Estimates, from a fitted model

# ML-estimated Debye temperature [kelvin]; ML-estimated total thermal conductivity [W/(m K)]; ML-estimated incompressibility [GPa]; ML-estimated temperature of fusion [kelvin]; ML-estimated volume per atom [Å^3]
Ce2Zn5Ge is 270 6.4 71 1400 20
Pt$_{3}$S is 200 11.4 170 1300 15.7
In$_{5}$IrTi is 230 19.5 97 1200 21
RuPdBe$_{5}$ is 580 33.7 171 1700 9.6
Ba$_{0.89}$Ni$_{3.8}$Pd$_{0.2}$P$_{12}$ is 480 7.0 119 1300 15.8
CoMgK is 190 17.7 17.1 700 30
Cu$_{3}$Eu is 230 33.1 59 1100 18.2
NdAg0.96Pd0.1As2 is 270 11.3 83 1400 21
SrSi$_{3}$Ru [I4mm] is 380 15.6 93 1500 18.2
ZnMnSbF is 230 2.95 52 1100 18.3
SmAl2BiC is 280 13.6 81 1500 20
K3Ca3AlSb4 is 200 1.13 27.0 1200 34